# ML estimates (not calculations)

[ML-r²SCAN+rVV10] amorphous Si68N14C13H5 at 2.424 g/cm³ (remark: a learned potential made the glass): formation energy = 0.0 eV/atom
[ML-r2SCAN meta-GGA] Al₄₇Hf₂₇B₂₆ amorphous alloy (remark: a learned potential made the glass): formation energy = -0.2 eV/atom
[ML-r²SCAN+rVV10] a-Ta₂O₅-Nb₂O₅-Al₂O₃ (33 mol% Nb₂O₅ and 8 mol% Al₂O₃, balance Ta₂O₅) (remark: a learned potential made the glass): formation energy = -3.0 eV/atom
[ML-r²SCAN+rVV10] amorphous Al76H24 at 2.187 g/cm³ (remark: a learned potential made the glass): formation energy = 0.1 eV/atom
[ML-r²SCAN+rVV10] a-Si₀.₀₇B₀.₁₉C₀.₄₆H₀.₂₈ (2.093 g/cc) (remark: a learned potential made the glass): formation energy = 0.2 eV/atom
[ML-r²SCAN+rVV10] a-ZrO₂-TiO₂-SiO₂-Y₂O₃ (31.1 mol% TiO₂, 26.7 mol% SiO₂ and 11.1 mol% Y₂O₃, balance ZrO₂) (remark: a learned potential made the glass): formation energy = -3.4 eV/atom
[ML-r²SCAN+rVV10] amorphous SiO₂-doped Nb₂O₅ (16.5 mol% SiO₂) (remark: a learned potential made the glass): formation energy = -2.8 eV/atom
[ML-r²SCAN+rVV10] a-S₃₅Ge₃₁Se₂₄As₁₀ (remark: a learned potential made the glass): formation energy = -0.2 eV/atom
[ML-r²SCAN+rVV10] a-Al₂O₃-TiO₂-SiO₂-ZnO (24.3 mol% TiO₂, 20 mol% SiO₂ and 12.9 mol% ZnO, balance Al₂O₃) (remark: a learned potential made the glass): formation energy = -3.1 eV/atom
[ML-r²SCAN+rVV10] a-B₀.₆₂Si₀.₃₈O₁.₄₃N₀.₁₈ (remark: a learned potential made the glass): formation energy = -2.5 eV/atom
[ML-r2SCAN meta-GGA] Fe₄₇Cu₃₄Co₁₉ amorphous alloy (remark: a learned potential made the glass): formation energy = 0.1 eV/atom
[ML-r²SCAN+rVV10] a-HfO₂-TiO₂-SiO₂ (26 mol% TiO₂ and 8 mol% SiO₂, balance HfO₂) (remark: a learned potential made the glass): formation energy = -3.6 eV/atom
[ML-r2SCAN meta-GGA] Fe₇₆B₁₃Zr₁₁ amorphous alloy (remark: a learned potential made the glass): formation energy = 0.0 eV/atom
[ML-r²SCAN+rVV10] a-Ta₂O₅-SiO₂-K₂O (34.7 mol% SiO₂ and 5 mol% K₂O, balance Ta₂O₅) (remark: a learned potential made the glass): formation energy = -3.0 eV/atom
[ML-r²SCAN+rVV10] a-Al₂O₃-Lu₂O₃-TiO₂-La₂O₃ (18.9 mol% Lu₂O₃, 11.3 mol% TiO₂ and 4.7 mol% La₂O₃, balance Al₂O₃) (remark: a learned potential made the glass): formation energy = -3.4 eV/atom
[ML-r²SCAN+rVV10] amorphous Ge51Sb19Te21Se9 (remark: a learned potential made the glass): formation energy = 0.1 eV/atom